Estimates from a network trained on simulations for possibly hypothetical materials:

With ML-r2SCAN meta-GGA, we obtain for the (100) surface of Ni3InC in Pm-3m a work function φ of 4.66 eV.
With ML-r2SCAN meta-GGA, we obtain for the (11-20) surface of YZr3Zn3Ru in P-6m2 a work function φ of 3.75 eV.
With ML-r2SCAN meta-GGA, we obtain for the (201) surface of TaNi5Be2 in P4/mmm a work function φ of 4.88 eV.
With ML-r2SCAN meta-GGA, we obtain for a rhombohedral Ti₂CBi₂(0001) slab in R3̄m, rhombohedral a work function φ of 4.12 eV.